Approximate values from a learned model for materials that may not exist:

crystal; space group; method; rms Fermi velocity [×10⁵ m/s]
V3BiTe4; R-3m, no. 166; ML-r²SCAN+rVV10; 2.76
Ni2As4P2Pd3Rh4; P4/mbm, no. 127; ML-r2SCAN meta-GGA; 3.89